Estimates from a network trained on simulations for possibly hypothetical materials (not simulated directly).

When the (001) facet of Mn<sub>3</sub>H<sub>4</sub>Rh<sub>3</sub> [#10] is calculated with ML-r2SCAN, the E<sub>vac</sub> − E<sub>F</sub> is 4.65 eV. When the (11-1) facet of Y<sub>3</sub>RuGa<sub>3</sub> [#12] is calculated with ML-r2SCAN, the surface energy γ is 1.16 J/m^2.